# Machine-learning estimates for known or invented materials (not first-principles results)

ML-r2SCAN+U gives Mn2Fe3SnO9 in Cc a B0 of 179 GPa.
ML-r2SCAN+rVV10 gives CH5MnO4As in Pnma (remark: without LO-TO splitting) a highest Γ-point phonon frequency of 3590 cm-1.
ML-r2SCAN+rVV10 predicts that La4AsS3 in Pm-3m has a modulus of rigidity (G) of 45.6 GPa.
ML-r2SCAN+rVV10 predicts that a ScN(100)/Ca2GeO4(010) stack (remark: this method failed a lab check) has a work of separation of 0.98 J m⁻².
ML-r2SCAN meta-GGA gives amorphous Si0.81Ti0.09La0.06Mg0.04O1.93 (remark: a learned potential made the glass) a per-atom formation energy of -2.98 eV/atom.
ML-r2SCAN meta-GGA predicts that SiO2 with a Ta3Pb overlayer (remark: a learned potential made the glass; this method failed a lab check) has a Φm,eff of 4.27 eV.
ML-r2SCAN with HSE06 band edges gives Y at the Al position in Al3O3N in R-3m (defect formation energy minimized over growth conditions) (remark: further charges may be stable) a formation energy for EF in the middle of the band gap of 2.38 eV.
ML-r2SCAN+rVV10 with HSE06 band edges gives a film of Sr(001) on B2O3(01−11) an n-type barrier height of 1.63 eV.
an ML model of a dielectric-dependent hybrid + SOC predicts that β-Al0.75Ga1.25O3/β-Al1.25In0.5Ga0.25O3 on β-Al0.25In0.25Ga1.5O3(−201) (remark: this method failed a lab check) has a conduction band discontinuity ΔEc (positive if higher in β-Al1.25In0.5Ga0.25O3) of 0.13 eV.
ML-RPBE predicts that a (001)-oriented MgCoNi surface in Amm2 has a RPBE Ead(OH) of -1.21 eV.
ML-r2SCANh gives CeSbS3 in Pnma a low-frequency dielectric constant of 36.6.
ML-r2SCAN on a learned potential's paths gives Zn migration by the interstitial mechanism in ZnSiN2 in Pna21 (charge: 2, path: the easiest) a diffusion energy barrier of 0.21 eV.
ML-HSE06 hybrid DFT predicts that a (010)-oriented C22H30NiS4 surface in P-1 (from the bulk band edges) has an E_vac − E_VBM of 4.58 eV.
ML-r2SCAN meta-GGA predicts that BiZrSi2O8 in I-4m2 has a ΔEf of -2.64 eV/atom.
ML-r2SCAN+rVV10 gives amorphous Ge17Sb12Se71 (remark: a learned potential made the glass) a mass density ρm of 4.48 g/cm³.
ML-r2SCAN meta-GGA predicts that a stack with a mixed oxide of yttrium (75%) and lutetium (25%) between amorphous SiO2 and amorphous HfO2 (remark: a learned potential made the glass; this method failed a lab check; the HfO2 is largely crystalline) has a Vth shift of -0.348 V.
ML-HSE06 hybrid DFT predicts that Ga3Si4Te6S6 in C2 has an estimated energy band gap of 1.33 eV.
ML-r2SCAN meta-GGA predicts that FrSc(CO3)2 in C2/c has an effective hole mass of 4.2 m₀.
ML-r2SCAN meta-GGA gives the (32-1) surface of Na2Ti5C8 in P2/c an E_vac − EF of 3.29 eV.
ML-r2SCAN+rVV10 predicts that amorphous Si65Fe35 oxynitride with 32% N (remark: a learned potential made the glass) has a tensile modulus of 112 GPa.
ML-r2SCAN with HSE06 band edges gives Hf2Ga3 on ZnO(000-1) (remark: this method failed a lab check) an n-type barrier height of 0.12 eV.
ML-HSE06 + SOC predicts that the AlAs/Al0.1875Ga0.8125As0.1875P0.375Sb0.4375 heterojunction on Si0.46875Ge0.53125(001) (remark: this method failed a lab check) has a conduction band discontinuity ΔEc (positive if higher in Al0.1875Ga0.8125As0.1875P0.375Sb0.4375) of 0.26 eV.
ML-GW (G0W0@r2SCAN) predicts that BeZnH18C18N6 in P-1 has an estimated energy band gap of 6.14 eV.
ML-r2SCAN meta-GGA predicts that GaCr4S8 in F-43m (remark: without LO-TO splitting) has a highest Γ-point phonon frequency of 393 cm-1.